{"compound": "P19.4B12.9O67.7 glass", "method": "ML-r2SCAN+rVV10", "remark": "a learned potential made the glass", "formation energy per atom [eV/atom]": -2.34}
{"compound": "monoclinic CrCaBaF7", "space_group": "P2/c", "system": "evaluated at temperature T = 300 K", "method": "ML-r2SCAN+U", "isotopically pure κ_ph [W m⁻¹ K⁻¹]": 1.25}
{"compound": "Na4RbF5", "space_group": "Immm", "system": "(001) surface", "method": "ML-r²SCAN", "surface energy per unit area [J/m²]": 0.35}
{"compound": "Al0.0625Ga0.9375As0.5625Sb0.4375/In0.5Al0.5As interface, strained to InP (001)", "method": "ML-HSE06 with spin–orbit coupling", "remark": "this method failed a lab check", "conduction band offset of the second layer with respect to the first layer [eV]": 0.03}
{"compound": "Fr3YbF6", "space_group": "R-3m", "method": "ML-HSE06", "estimated band gap [eV]": 6.10}
{"compound": "orthorhombic Ga8Ti2Au3", "space_group": "Cmmm", "method": "ML-r²SCAN", "estimated band gap [eV]": 0.00}
{"compound": "orthorhombic PbPtSe2O6", "space_group": "Cmc21", "method": "ML-r2SCAN+U and HSE06", "ε_s": 12.1}
{"compound": "rhombohedral Bi2Te2O", "space_group": "R-3m", "method": "ML-r2SCAN and r2SCAN+rVV10", "ε_s": 68}
{"compound": "Ir(100)/YO2(100) (P42/nmc) interface", "method": "ML-r2SCAN+rVV10 with HSE06 band edges", "remark": "this method failed a lab check", "barrier height Φ_Bn [eV]": 2.86}
{"compound": "triclinic Sn5H6CuN3O3", "space_group": "P1", "method": "ML-r2SCAN+rVV10", "m_e* [mₑ]": 0.61}
{"compound": "orthorhombic NbCuO4", "space_group": "Imma", "system": "substitutional F impurity at the O site (F(O))", "method": "ML-r2SCAN with HSE06 band edges", "remark": "further charges may be stable", "(+/0) donor level above the valence band [eV]": 1.38}
{"compound": "orthorhombic Pb7Lu21BaC15", "space_group": "Imm2", "method": "ML-r2SCAN, quasi-harmonic to first order", "mean linear thermal expansion coefficient at 300 K from r2SCAN [10⁻⁶/K]": 7.8}
{"compound": "Zr36.9Al2.4O27.3N33.4 glass", "method": "ML-r2SCAN+rVV10", "remark": "a learned potential made the glass", "modulus of elasticity [GPa]": 152}
{"compound": "Tl(0001)/lithiophosphate-type Li3PO4(010) interface", "method": "ML-r2SCAN+rVV10", "remark": "this method failed a lab check", "work of separation [J/m²]": 0.34}
{"compound": "tetragonal GaTi2Sb3(114) surface", "space_group": "P-4m2", "method": "an ML model of the study of adsorption in HSE06+D4 (starting from r2SCAN's structures)", "ΔE_ads of F (HSE06-D4) [eV]": -1.78}
{"compound": "Ta3Nb2W", "space_group": "Imma", "system": "(001) surface", "method": "ML-r²SCAN", "E_vac − E_F [eV]": 4.72}